Estimated by a model fitted to DFT

formula & method & remark & result \\
\hline
HfSi(210) [Pnma]/TaP(103) [I4$_{1}$md] & estimated r2SCAN+rVV10 & - & separation work 2.32 J m⁻² \\
Pt$_{2}$B(0001) [P6$_{3}$/mmc]/Ta(100) [Im-3m] & estimated r2SCAN+rVV10 & - & separation work 4.81 J m⁻² \\
Pt$_{2}$Si(101) [I4/mmm]/InP(110) [F-43m] & estimated r2SCAN+rVV10 & this method failed a lab check: work of separation & separation work 1.58 J m⁻² \\
ZrMo$_{2}$(100) [Fd-3m]/BaI$_{2}$(100) [Pnma] & estimated r2SCAN+rVV10 & this method failed a lab check: work of separation & separation work 1.02 J m⁻² \\
Pm-3m YAg(110) on Pm-3n Mo3Ge(100) & estimated r2SCAN+rVV10 & - & separation work 2.97 J m⁻² \\
TiAlN$_{2}$(001) [P4/mmm] [rock salt (100)]/NaBr(110) [Fm-3m] & estimated r2SCAN+rVV10 & this method failed a lab check: work of separation & separation work 0.56 J m⁻² \\
KBr(110) (rock salt type) covered by Ni(111) & estimated r2SCAN+rVV10 & this method failed a lab check: a work of adhesion's change between two substrates & ideal work of separation (W$_{sep}$) 0.52 J m⁻² \\
Fm-3m Rh2P(110) on P63/mmc MoS2(0001) & estimated r2SCAN+rVV10 & this method failed a lab check: work of separation & separation work 1.02 J m⁻² \\
P4/mmm MnPt(001) on I4/mmm Mn2Au(001) & estimated r2SCAN+rVV10 & - & separation work 3.19 J m⁻² \\
ThOS(001) [P4/nmm]/BaHBr(001) [P4/nmm] & estimated r2SCAN+rVV10 & - & separation work 0.29 J m⁻² \\
P4/mmm SrNb4O6(001) on P63/mmc C(0001) & estimated r2SCAN+rVV10 & - & separation work 0.91 J m⁻² \\
Y$_{3}$Ge$_{4}$(001) [Cmcm]/LuPd(110) [Pm-3m] & estimated r2SCAN+rVV10 & - & separation work 2.05 J m⁻² \\
BaTe$_{2}$(101) [I4/mcm]/TbPO$_{4}$(100) [I4$_{1}$/amd] & estimated r2SCAN+rVV10 & - & separation work 0.69 J m⁻² \\
HfO$_{2}$(100) (polar orthorhombic hafnia structure) covered by Pd(111) & estimated r2SCAN+rVV10 & this method failed a lab check: a work of adhesion's change between two substrates & ideal work of separation (W$_{sep}$) 1.32 J m⁻² \\
ThIr$_{5}$(0001) [P6/mmm]/Sr$_{2}$ZnN$_{2}$(001) [I4/mmm] & estimated r2SCAN+rVV10 & this method failed a lab check: work of separation & separation work 2.17 J m⁻² \\
V$_{3}$Si(100) [Pm-3n]/Mg$_{2}$Ge(110) [Fm-3m] & estimated r2SCAN+rVV10 & this method failed a lab check: work of separation & separation work 2.22 J m⁻² \\